Cd4TeSe3 in P-4m2 by ML-r2SCAN+rVV10 -> minimum lattice thermal conductivity 0.382 W m-1 K-1
Ca<sub>9</sub>Al<sub>4</sub>In<sub>3</sub>Ag<sub>6</sub> intermetallic in Cmcm, orthorhombic by ML-r²SCAN -> bare intraband plasma frequency ħω_p 2.25 eV
Na2TaBr2Cl4 in I4/mmm by ML-r2SCAN+rVV10 shifted to the HSE06 gap -> ideal PCE at 0.5 μm absorber thickness (direct transitions only) 8.4 %
R-3m NaErS<sub>2</sub>(10-14) covered by Pnma LaYO<sub>3</sub>(100) by ML-r2SCAN+rVV10 -> interface dipole (ID) -0.57 eV
cobalt gallium nitride Co<sub>3</sub>GaN<sub>4</sub> in P3m1, trigonal by ML-r²SCAN -> width of the photon-energy range with hyperbolic dispersion 0.000 eV
magnesium iron oxide Mg<sub>6</sub>Fe<sub>2</sub>O<sub>9</sub> in R-3, rhombohedral by ML-HSE -> largest site-resolved magnetic moment 4.0 Bohr magnetons
Ir(111) in contact with W-terminated W<sub>2</sub>B(001) (CuAl2 type) by ML-r2SCAN+rVV10 (remark: this method failed a lab check) -> contact angle 3 °
HgZnS2 in R-3m by ML-r2SCAN+rVV10 -> estimated SOC-corrected minimum direct gap 1.27 eV